About these data: all values are estimated by a machine-learned model of the named method and are neither calculated nor measured. Some random noise has been added.

Evaluating the separation energy per unit area (after relaxation, impurity kept on the side that minimizes the energy) for an interface holding 4.6 atoms of Mn per square nanometre between W(110) and Ta2C(01-11) (anti-CdI2 structure) (remark: not checked against measurements) with ML-estimated r2SCAN gives about 3.84 J/m².
For Al2O3 (C2/m) containing Ca substituting for Al and the S-on-O substitution as nearest neighbours, we find the ML-estimated HSE06 defect-pair binding energy (all species neutral, positive for attraction) to be 0.1 eV.
As for a cluster of two Be and two Si substituted next to a vacancy in germanium (remark: all defects neutral), the cumulative binding energy with ML-estimated HSE06 comes out at about 1.4 eV.
The short answer is that the ML-estimated HSE06 vacancy-dopant cluster binding energy (amount by which the neutral cluster lies below all its isolated neutral parts) for a vacant site bordered by one Se and three Te in substitutional positions in germanium is 8.36 eV.
Here the neutral-pair binding energy (positive when the pair is more stable than its separate neutral parts) for one La atom in place of a host Zn atom with Li substituting for Zn as its nearest neighbour in crystalline InGaZnO4, with Ga and Zn ordered in rows is given by ML-estimated HSE06 as 3.09 eV.
Based on ML-estimated r2SCAN, the segregation energy (final minus initial energy as the dopant leaves the semiconductor interior for the best interface site) for the Ta_i defect at the interface of Ge(111) with an overlayer of CoSi (remark: an idealized interface) is estimated at -3.0 eV.
For reference, the ML-estimated HSE06 association energy (energy released on pairing, with all species neutral) for a defect pair in AlAs with Sb on the As sublattice next to Li at an interstitial site is about 0.8 eV.
In ML-estimated HSE06, the incremental interstitial binding energy associated with a cluster of three Be substituted next to a vacancy in Si with an extra C atom between lattice sites attached (remark: all defects neutral) is 3.2 eV.
The table lists the ML-estimated HSE06 complex binding energy (sum of the two neutral formation energies minus that of the neutral pair) for Re occupying one Ge site and an extra Na atom between lattice sites in adjacent positions in the germanium lattice as 1.4 eV.
For Rh(001) on TiO2(110) (rutile structure) with B at 6.5 atoms per nm² where the two meet (remark: this method failed a lab check: a work of adhesion's change between two substrates), we find the ML-estimated r2SCAN+rVV10 work of separation (relaxed separated slabs minus the joined interface, per unit area, with the impurity on its preferred side) to be 1.4 J/m².
Turning to Au(001) bonded to C-ended tungsten carbide-type WC(0001) with Zr at a coverage of 0.73 ML in between (remark: not checked against measurements), the ML-estimated r2SCAN relaxed adhesion energy (work per area to split the interface, minimized over which surface keeps the impurity) amounts to about 3.10 J/m2.
The binding energy (drop in energy from two distant neutral defects to one neutral pair) for one C atom in place of a host Zn atom directly beside As on the Se sublattice in ZnSe (F-43m), according to ML-estimated HSE06, is 2.7 eV.
ML-estimated r2SCAN+rVV10 | an interface holding 8.9e14 atoms/cm² of F between Re(0001) and anti-anatase-type Mo2N(001) (remark: this method has passed no lab check, and failed one on pairs that react) | relaxed film-substrate work of separation | 1.1 J/m²
The predicted binding energy (cost of moving the two defects far apart, all species neutral) for a pair of adjacent defects in SiGe, ordered as zinc blende (the real alloy is random) comprising Na at a site normally held by Ge and a single Al atom replacing Ge, using ML-estimated HSE06, is 0.8 eV.
Estimated relaxed film-substrate work of separation for the In(101)/Mo-ended SrMoO3(001) (cubic perovskite structure) interface with 11.5 atoms/nm² of Cr (remark: not checked against measurements) (ML-estimated r2SCAN): 2.7 J/m2.
The ML-estimated HSE06 result for the defect binding energy (pair and separate parts all uncharged, positive means bound) of one Re atom in place of a host Al atom and one Ru atom in an interstitial position in adjacent positions in the α-Al2O3 lattice is about 1.0 eV.
Going by ML-estimated HSE06, the defect binding energy (pair and separate parts all uncharged, positive means bound) for the 1NN complex of an interstitial H atom with interstitial Al in Cu2O should be about 2.3 eV.
What does ML-estimated HSE06 give for the pair binding energy (energy of the isolated neutral defects minus that of the neutral pair) of the nearest-neighbour pair of Bi at a site normally held by Si and interstitial Sc in SiGe, ordered as zinc blende (the real alloy is random)? about 0.1 eV.
